Q: What does ML-r2SCAN+rVV10 give for Zr7Fe2PdS11 (space group P-6m2, no. 187)?
A: The energy of formation is -1.53 eV/atom.

Q: What does ML-r2SCAN+U give for Ba7Cr(CO3)6 (space group P-1, no. 2) (at 300 K)?
A: The isotopically pure lattice thermal conductivity is 1.09 W/(m K).

Q: What does ML-r²SCAN give for a-CoNbFeSi (atomic ratio Co:Nb:Fe:Si = 67:14:6:13) (remark: a learned potential made the glass)?
A: The density is 8.28 g/cm³.

Task: estimate the ML-r²SCAN result for PdAsB (space group Cmcm, no. 63).
Answer: shear modulus 36.9 GPa